These calculated values have been blurred a little, so none is exact

crystal	space group	system	theory	remark	result
monoclinic HfO2	-	first-neighbour pair formed by the O vacancy and the V_O defect	approximate HSE06	-	CBM-referenced depth of ε(-2/-3) 0.41 eV
4H-SiC	P63mc	substitutional Si on the C site with the V_C defect as its nearest neighbour	approximate HSE06	Si_C–v_C can rearrange into a lower defect	0/-1 thermodynamic level below the CBM 0.47 eV